| Compound | Space group | Functional | ρλ product along the least favorable axis [×10⁻¹⁶ Ω m²] |
|---|---|---|---|
| YCoRu$_{2}$C | P4/mmm | ML-r2SCAN | 22.7 |
| La3RhAl3Si2 | P-62m | ML-r2SCAN | 40.0 |
| Ca$_{2}$PtTcAl | Imm2 | ML-r2SCAN | 36.2 |
| MnVFe10B4Rh4 | R3m | ML-r2SCAN | 21.8 |
| Y$_{2}$Nb$_{2}$GeSi | P4mm | ML-r2SCAN | 58 |
| Cr$_{3}$Ni$_{6}$B$_{4}$Mo$_{4}$Rh$_{3}$ | Amm2 | ML-r2SCAN | 34.6 |
| Y$_{3}$MgSi$_{2}$Ir$_{2}$Pt$_{4}$ | P6$_{3}$/mmc | ML-r2SCAN | 32.0 |
| Ag5Ga | C2/m | ML-r2SCAN | 11.5 |
| SrCu$_{3}$P$_{2}$ | C2/m | ML-r2SCAN | 65 |
| LaCuZn4Ga2 | C2/m | ML-r2SCAN | 23.4 |
| VPtZn | P6$_{3}$/mmc | ML-r2SCAN | 25.4 |
| ErPt$_{2}$Mg$_{2}$Mo$_{2}$ | R-3m | ML-r2SCAN | 25.2 |
| Hf$_{2}$Mg$_{3}$Cu$_{2}$ | C2/m | ML-r2SCAN | 22.4 |
| Hf$_{5}$Fe$_{4}$Pt | P4/mmm | ML-r2SCAN | 37.9 |
| TaVMo$_{2}$B$_{4}$ | Amm2 | ML-r2SCAN | 11.2 |
| HfPd5 | Cmmm | ML-r2SCAN | 20.3 |
| SrScMg$_{4}$ | Immm | ML-r2SCAN | 22.3 |
| BaBi2CuSc | P2_1/m | ML-r2SCAN+rVV10 | 422 |
| La$_{8}$Y$_{2}$Mg | C2/m | ML-r2SCAN | 30.7 |
| CrFeTe$_{3}$Se | R-3m | ML-r2SCAN+rVV10 | 79 |
| Pt$_{8}$Pd$_{3}$Mg | P4/mmm | ML-r2SCAN | 11.8 |
| Cu$_{3}$InGe | Pmmn | ML-r2SCAN | 14.7 |
| La$_{13}$Sb$_{2}$P$_{5}$Se$_{6}$ | P-31m | ML-r2SCAN+rVV10 | 38.2 |
| Ra2ZnInSn6 | Cmcm | ML-r2SCAN | 86 |